Estimates, from a fitted model

compound | ML-estimated a lattice parameter [Å]
hexagonal Tl2La [P63/mmc]: 4.73
hexagonal Ti0.58Cr0.42B2 [P6/mmm]: 3.12
Ni0.9Co0.1Sb0.88As0.11Bi0.01S [P213]: 7.0
rhombohedral Ge0.32Sn0.68Bi2Te4 [R-3m]: 4.31
tetragonal V4KSe8ClO24 [I4]: 11.6
NdSbSi [I41md]: 4.49
NdIr4 [P4/mbm]: 6.4
trigonal Cs3LiMo2S8 [P-3m1]: 7.6
tetragonal Pb12Ta9Cl29O20 [I4/m]: 8.4
tetragonal SmLiO2 [I41/amd]: 5.22
rhombohedral Cr0.12Fe0.88BiO3 [R3c]: 6.4
rhombohedral WNd6S12 [R-3]: 11.1
tetragonal ZrAs2Rh2 [I4/mmm]: 4.00
cubic ScNa2KF6 [Fm-3m]: 8.8
cubic Lu3SrO [Pm-3m]: 4.72
cubic CdFeY4 [F-43m]: 12.8
tetragonal HfLuSb [I4/mmm]: 4.11
hexagonal K2Ge3RuO9 [P63/m]: 8.7
cubic SnBeLi2 [Fm-3m]: 6.11
tetragonal Na4Sb11Fe2O20F [I4/mmm]: 9.1
hexagonal CsBaP [P-62m]: 7.9
tetragonal LiHI2F12 [I4/mcm]: 8.7
Tl4SnSe3 [P4/ncc]: 8.4
cubic Hg4P2Cl3 [Pa-3]: 9.9